Machine-learning estimates:

[ML-r2SCAN+rVV10 with HSE06 band edges] P63/mmc Mg(0001) on F-43m SiC(110) (remark: this method failed a lab check): Schottky barrier to the conduction band = 0.59 eV
[ML-r2SCAN+rVV10 with HSE06 band edges] Pnnm OsP2(010) covered by Fm-3m TiN(100) (remark: this method failed a lab check): Schottky barrier to the conduction band = 0.15 eV
[ML-r2SCAN+rVV10 with HSE06 band edges] P4/nmm BaHCl(001) covered by Fm-3m Cu(111) (remark: this method failed a lab check): Schottky barrier to the conduction band = 1.94 eV
[ML-r2SCAN+rVV10 with HSE06 band edges] Pbcm PbO(100) covered by P63/mmc Ti2GaC(0001) (remark: this method failed a lab check): Schottky barrier to the conduction band = 0.43 eV
[ML-r2SCAN+rVV10 with HSE06 band edges] Pmn21 Cu3PSe4(010) covered by P63/mmc La(0001) (remark: this method failed a lab check): Schottky barrier to the conduction band = 0.42 eV
[ML-r2SCAN+rVV10 with HSE06 band edges] Cmc21 Ag5SbS4(010) covered by P6/mmm TaB2(0001) (remark: this method failed a lab check): Schottky barrier to the conduction band = 0.87 eV
[ML-r2SCAN+rVV10 with HSE06 band edges] Fm-3m Li3Sb(111) covered by P6/mmm LaCu2(10-11), lattice match 3 (remark: this method failed a lab check): Schottky barrier to the conduction band = 0.36 eV
[ML-r2SCAN+rVV10 with HSE06 band edges] P42/mnm TiO2(101) covered by P-3m1 Sc2C(01-11) (remark: this method failed a lab check): Schottky barrier to the conduction band = 0.42 eV
[ML-r2SCAN+rVV10 with HSE06 band edges] Fd-3m SrPd2(111) on Pm-3m ScF3(110) (remark: this method failed a lab check): Schottky barrier to the conduction band = 1.33 eV
[ML-r2SCAN+rVV10 with HSE06 band edges] P-4m2 HgCdTe2(100) [zincblende (110)] covered by P63/mmc Ti3AlC2(0001) (remark: this method failed a lab check): Schottky barrier to the conduction band = -0.53 eV
[ML-r2SCAN+rVV10 with HSE06 band edges] P-31m CaSb2O6(10-11) covered by P-3m1 ZrTe2(0001) (remark: this method failed a lab check): Schottky barrier to the conduction band = 1.38 eV
[ML-r2SCAN+rVV10 with HSE06 band edges] Fd-3m C(111) covered by P21/m Nb2Se3(10-1) (remark: this method failed a lab check): Schottky barrier to the conduction band = 3.83 eV
[ML-r2SCAN+rVV10 with HSE06 band edges] Pnma LaAsTe(101) covered by Im-3m Fe(111) (remark: this method failed a lab check): Schottky barrier to the conduction band = 0.10 eV
[ML-r2SCAN+rVV10 with HSE06 band edges] Fm-3m GdSb(100) on P21/m HfS3(001) (remark: this method failed a lab check; 4f levels left out): Schottky barrier to the conduction band = 0.17 eV
[ML-r2SCAN+rVV10 with HSE06 band edges] Fm-3m Ag(111) on Cmcm InI(010) (remark: this method failed a lab check): Schottky barrier to the conduction band = 0.61 eV
[ML-r2SCAN+rVV10 with HSE06 band edges] P4/nmm TmOI(001) covered by Fm-3m YH2(110) (remark: this method failed a lab check; 4f levels left out): Schottky barrier to the conduction band = 0.19 eV
[ML-r2SCAN+rVV10 with HSE06 band edges] Fm-3m Pt(100) on Pm-3m LaAlO3(110) (remark: this method failed a lab check): Schottky barrier to the conduction band = 1.98 eV
[ML-r2SCAN+rVV10 with HSE06 band edges] P212121 BaGeO3(001) covered by R-3m Ti5Al2C3(0001) (remark: this method failed a lab check): Schottky barrier to the conduction band = 0.26 eV
[ML-r2SCAN+rVV10 with HSE06 band edges] I-42d AgInTe2(001) covered by Fm-3m TaC(100) (remark: this method failed a lab check): Schottky barrier to the conduction band = 0.57 eV
[ML-r2SCAN+rVV10 with HSE06 band edges] P-6m2 InSe(0001) covered by P63/mmc NiSb(0001) (remark: this method failed a lab check): Schottky barrier to the conduction band = 0.15 eV
[ML-r2SCAN+rVV10 with HSE06 band edges] Fm-3m SrO(100) covered by Fd-3m YRh2(100) (remark: this method failed a lab check): Schottky barrier to the conduction band = 1.24 eV
[ML-r2SCAN+rVV10 with HSE06 band edges] Pnma NiSi(111) on Fm-3m SrS(100) (remark: this method failed a lab check): Schottky barrier to the conduction band = 1.10 eV
[ML-r2SCAN+rVV10 with HSE06 band edges] I4/mmm Gd2BiO2(101) on P-4m2 InGaAs2(100) [zincblende (110)], fit 2 (remark: this method failed a lab check; 4f levels left out): Schottky barrier to the conduction band = 0.09 eV
[ML-r2SCAN+rVV10 with HSE06 band edges] P-3m1 SrMg2As2(0001) covered by Fm-3m TaC(100), lattice match 2 (remark: this method failed a lab check): Schottky barrier to the conduction band = 0.78 eV
[ML-r2SCAN+rVV10 with HSE06 band edges] I-42d CaGeN2(001) covered by Pm-3m HfRu(111) (remark: this method failed a lab check): Schottky barrier to the conduction band = 1.98 eV
[ML-r2SCAN+rVV10 with HSE06 band edges] P63mc AlN(0001)B covered by Pm-3n Mo3Ga(111), lattice match 3 (remark: this method failed a lab check): Schottky barrier to the conduction band = 2.25 eV
[ML-r2SCAN+rVV10 with HSE06 band edges] P42/mnm TiO2(110) covered by P63/mmc PtSb(10-10) (remark: this method failed a lab check): Schottky barrier to the conduction band = 0.54 eV
[ML-r2SCAN+rVV10 with HSE06 band edges] Pnnm NiSb2(010) on P63mc AlN(11-20) (remark: this method failed a lab check): Schottky barrier to the conduction band = 2.88 eV
[ML-r2SCAN+rVV10 with HSE06 band edges] Pmn21 Ag3PS4(100) covered by P63/mmc NbSe2(0001), lattice match 2 (remark: this method failed a lab check): Schottky barrier to the conduction band = 1.84 eV
[ML-r2SCAN+rVV10 with HSE06 band edges] Pmc21 InGaN2(010) [wurtzite (10-10)] covered by Pm-3m ScPt(111) (remark: this method failed a lab check): Schottky barrier to the conduction band = 0.01 eV
[ML-r2SCAN+rVV10 with HSE06 band edges] Pmc21 AlGaN2(010) [wurtzite (10-10)] covered by Pm-3m Fe4N(100) (remark: this method failed a lab check): Schottky barrier to the conduction band = 2.11 eV
[ML-r2SCAN+rVV10 with HSE06 band edges] P63/mmc TlInS2(0001) covered by P63/mmc Ru(0001) (remark: this method failed a lab check): Schottky barrier to the conduction band = -0.12 eV